# Output of a DFT surrogate for known or invented materials

Crystal  Functional  Remark  Work of separation [J/m²]
film of scheelite CaWO4(001) on trigonal BaSb2O6(10-12)  ML-r²SCAN+rVV10  this method failed a lab check  0.99
film of CsCl-type TmTl(110) on hexagonal Pm(0001)  ML-r²SCAN+rVV10  this method failed a lab check  2.03
film of cubic ZnSe(100) on C15 HfMo2(100)  ML-r²SCAN+rVV10  this method failed a lab check  3.25
film of scheelite-type CaZnF4(112) on cubic Y2Ti2O7(110)  ML-r²SCAN+rVV10  this method failed a lab check  1.18